Output of a DFT surrogate for possibly hypothetical materials (not simulated directly):

Hg2ZnSiS4 (Pmn21), (110) surface, from the bulk band edges by ML-DFT (r2SCAN) => E_vac − E_VBM 5.7 eV
Ni(111) on MoSi2(101) (molybdenum disilicide structure) by ML-r2SCAN+rVV10 (remark: this method failed a lab check) => work of separation 4.3 J/m2